| crystal | symmetry | system | theory | formation energy [eV] |
|---|---|---|---|---|
| Nb4VTe4 | P2/m | neutral Va_V defect, under vanadium-rich conditions | ML-r2SCAN meta-GGA | 0.83 |